Estimates, from a fitted model

For each compound: ML-estimated Debye characteristic temperature [K]; ML-estimated shear modulus [gigapascals]; ML-estimated highest optical mode frequency [THz]; ML-estimated volume per atom [Å³]; ML-estimated thermal conductivity [W/(cm K)]
KFe1.96Co0.04As2 = 230 23 8.98 20.4 0.0281
TaZn0.01Fe1.22Te3 = 183 21 7.35 24.2 0.0191
HfAgSn = 253 50 5.48 20.2 0.130
Mn2.0425Sb0.1075Ir5B2 = 295 100 15.4 12.46 0.092
CaSi12Pt4 = 290 29 12.6 16.30 0.113
Ca3S2(NiO4)3 = 506 46 34.2 11.75 0.0345
TaMnGe = 366 90 9.34 14.69 0.057
CoSe0.798S0.532 = 354 49 11.0 15.69 0.0335